| compound | method | electron barrier [eV] |
|---|---|---|
| antimony(0001)/fluorite-type barium fluoride (110) | ML-r²SCAN+rVV10 with HSE06 band edges | 4.93 |
| gallium(010)/berlinite-type aluminum phosphate (10−12) | ML-r²SCAN+rVV10 with HSE06 band edges | 2.91 |
| cadmium(0001)/silicon nitride (0001) (β-silicon nitride type) | ML-r²SCAN+rVV10 with HSE06 band edges | 3.62 |
| titanium nitride (001)/orthorhombic perovskite-type lanthanum gallate (120) | ML-r²SCAN+rVV10 with HSE06 band edges | 1.42 |
| Ru(0001) on BaO-ended BaZrO3(001) (cubic perovskite structure) | ML-r²SCAN+rVV10 with HSE06 band edges | 2.07 |
| nickel(001)/rock salt-type sodium chloride (110) | ML-r²SCAN+rVV10 with HSE06 band edges | 2.27 |
| CuAu(101) on GeO2(101) (rutile structure) | ML-r²SCAN+rVV10 with HSE06 band edges | 0.65 |
| barium(110)/orthorhombic perovskite-type strontium hafnate (001) | ML-r²SCAN+rVV10 with HSE06 band edges | 0.85 |
| antimony(0001)/antifluorite-type lithium oxide (111) | ML-r²SCAN+rVV10 with HSE06 band edges | 5.43 |
| titanium aluminide (101)/B-type pentoxide-type niobium pentoxide (100) | ML-r²SCAN+rVV10 with HSE06 band edges | 0.33 |
| cobalt(0001)/hafnium oxide (110) (polar orthorhombic hafnia type) | ML-r²SCAN+rVV10 with HSE06 band edges | 2.76 |
| titanium aluminide (101)/gallium oxide (010) (β-gallia type) | ML-r²SCAN+rVV10 with HSE06 band edges | 0.39 |
| palladium(001)/titanium dioxide (101) (rutile type) | ML-r²SCAN+rVV10 with HSE06 band edges | 0.85 |
| aluminum(001)/rock salt-type calcium oxide (001) | ML-r²SCAN+rVV10 with HSE06 band edges | 1.82 |
| osmium(0001)/rhombohedral perovskite-type lanthanum aluminate (10−14) | ML-r²SCAN+rVV10 with HSE06 band edges | 1.89 |
| chromium(110)/Pb-terminated tetragonal perovskite-type lead titanate (100) | ML-r²SCAN+rVV10 with HSE06 band edges | 0.63 |
| rhodium(111)/carbon(110) (diamond type) | ML-r²SCAN+rVV10 with HSE06 band edges | 4.16 |
| Cu3Au(111)/rhombohedral trifluoride-type aluminum fluoride (01−12) | ML-r²SCAN+rVV10 with HSE06 band edges | 2.10 |
| rhodium(001)/silicon carbide (110) (zinc blende type) | ML-r²SCAN+rVV10 with HSE06 band edges | 0.93 |
| thallium(0001)/wurtzite-type beryllium oxide (11−20) | ML-r²SCAN+rVV10 with HSE06 band edges | 4.36 |
| palladium(001)/zabuyelite-type lithium carbonate (001) | ML-r²SCAN+rVV10 with HSE06 band edges | 4.31 |
| Os(0001) on Li2O(110) (antifluorite structure) | ML-r²SCAN+rVV10 with HSE06 band edges | 3.74 |
| potassium(110)/orthorhombic perovskite-type strontium hafnate (001) | ML-r²SCAN+rVV10 with HSE06 band edges | 1.01 |
| aluminum(111)/calcite-type calcium carbonate (10−14) | ML-r²SCAN+rVV10 with HSE06 band edges | 2.77 |
| nickel monoaluminide (110)/alumina(11−20) (corundum type) | ML-r²SCAN+rVV10 with HSE06 band edges | 3.25 |
| Bi(0001) on ZrO2(110) (polar orthorhombic hafnia structure) | ML-r²SCAN+rVV10 with HSE06 band edges | 2.56 |
| copper(111)/zirconia(110) (polar orthorhombic hafnia type) | ML-r²SCAN+rVV10 with HSE06 band edges | 2.25 |
| iron(110)/rock salt-type lithium fluoride (001) | ML-r²SCAN+rVV10 with HSE06 band edges | 5.75 |
| Os(0001) on YAlO3(001) (orthorhombic perovskite structure) | ML-r²SCAN+rVV10 with HSE06 band edges | 3.67 |
| iridium(111)/silicon carbide (11−20) (4H type) | ML-r²SCAN+rVV10 with HSE06 band edges | 1.79 |
| W(110) on Sn-ended CaSnO3(010) (orthorhombic perovskite structure) | ML-r²SCAN+rVV10 with HSE06 band edges | 0.81 |
| hafnium(0001)/ZrO2-terminated cubic perovskite-type barium zirconate (001) | ML-r²SCAN+rVV10 with HSE06 band edges | 0.65 |